At the ML-HSE06 with spin–orbit coupling level, the In0.375Ga0.625As0.4375P0.5625–Si1−xGex (x = 0.90625) heterointerface, coherently strained to (110)-oriented InP (remark: this method failed a lab check) shows a conduction band lineup (Si0.09375Ge0.90625 measured from In0.375Ga0.625As0.4375P0.5625) of -0.17 eV.